Surrogate-model predictions

CoAl(110) on Si2N2O(110) (sinoite structure) / surrogate r²SCAN+rVV10 (remark: this method failed its lab check) / interfacial work of separation 1.91 J m⁻²
δ-Ni2Si(001) grown on tetragonal Ba2HfS4(001) / surrogate r²SCAN+rVV10 (remark: this method failed a lab check: work of separation) / interfacial work of separation 1.37 J m⁻²
P6/mmm YSi2(10-10) on Cmcm YGe3(010) / surrogate r²SCAN+rVV10 / interfacial work of separation 2.26 J m⁻²
AlB2-type YSi2(10-11) grown on hexagonal YB2(10-10) / surrogate r²SCAN+rVV10 / interfacial work of separation 3.45 J m⁻²
hexagonal Co(10-11) grown on cubic LaNi2(110) / surrogate r²SCAN+rVV10 / interfacial work of separation 3.3 J m⁻²
hexagonal AlB2(10-11) grown on cubic CuI(111)B / surrogate r²SCAN+rVV10 (remark: this method failed a lab check: work of separation) / interfacial work of separation 0.48 J m⁻²
D88 Ti5Si3(10-10) grown on spinel MgSc2S4(110) / surrogate r²SCAN+rVV10 (remark: this method failed a lab check: work of separation) / interfacial work of separation 2.31 J m⁻²
α-Al(100) grown on tetragonal CuInSe2(110) / surrogate r²SCAN+rVV10 (remark: this method failed a lab check: work of separation) / interfacial work of separation 0.85 J m⁻²
R-3m PdCoO2(0001) on P-6m2 WC(11-20) / surrogate r²SCAN+rVV10 / interfacial work of separation 5.31 J m⁻²
Pm-3m TmMg(100) on Amm2 KNbO3(100) / surrogate r²SCAN+rVV10 (remark: this method failed a lab check: work of separation) / interfacial work of separation 1.53 J m⁻²
orthorhombic Pd3S(001) grown on rock-salt InTe(100) / surrogate r²SCAN+rVV10 / interfacial work of separation 1.95 J m⁻²
Immm V3B4(112) on Pnma PdSi(101) / surrogate r²SCAN+rVV10 / interfacial work of separation 2.96 J m⁻²
CsCl-type NdCd(110) grown on AlB2-type YbSi2(10-11) / surrogate r²SCAN+rVV10 / interfacial work of separation 1.95 J m⁻²
Pm-3m YPt3(100) on P63/mmc Mg(0001) / surrogate r²SCAN+rVV10 / interfacial work of separation 4.14 J m⁻²
cubic CoGa(110) grown on cubic NaBr(110) / surrogate r²SCAN+rVV10 (remark: this method failed a lab check: work of separation) / interfacial work of separation 0.63 J m⁻²
Fm-3m ThGe(100) on Pna21 BiInO3(110) / surrogate r²SCAN+rVV10 (remark: this method failed a lab check: work of separation) / interfacial work of separation 1.33 J m⁻²